Surrogate-model predictions

Crystal; Theory; Remark; Work of separation [J m-2]
R-3 Mo3Te4(10-11) on P6/mmm YB2(10-11); ML-estimated r2SCAN+rVV10; -; 1.67
hafnium(0001)–cadmium fluoride (110) interface; ML-estimated r2SCAN+rVV10; this method failed a lab check: a work of adhesion's change between two substrates; 3.13
P6/mmm VB2(10-11) on P63/mmc Nb2AlC(0001); ML-estimated r2SCAN+rVV10; -; 5.03
cubic yttrium dihydride (110)/orthorhombic yttrium fluoride (010) junction; ML-estimated r2SCAN+rVV10; this method failed a lab check: work of separation; 0.97
R-3 Mo3Te4(11-20) on Fm-3m ZrC(100); ML-estimated r2SCAN+rVV10; -; 0.84
P21/m HfTe3(001) on Cmcm ZrGe2(021); ML-estimated r2SCAN+rVV10; -; 0.66
orthorhombic Pd3S(001)/rutile iridium oxide (100) junction; ML-estimated r2SCAN+rVV10; -; 1.94
La(111) on MgSiN2(100) (β-NaFeO2 structure); ML-estimated r2SCAN+rVV10; this method failed its lab check; 2.25
fcc nickel(111)/cubic Ni3Ge(111) junction; ML-estimated r2SCAN+rVV10; -; 4.53
tetragonal CoPt(001)/rhombohedral thallium bismuth telluride (01-12) junction; ML-estimated r2SCAN+rVV10; this method failed a lab check: work of separation; 2.22
tetragonal copper zinc germanium sulfide (110)/cubic zinc sulfide (110) junction; ML-estimated r2SCAN+rVV10; -; 0.72
barium(110)–strontium oxide (001) interface; ML-estimated r2SCAN+rVV10; this method failed a lab check: a work of adhesion's change between two substrates; 0.45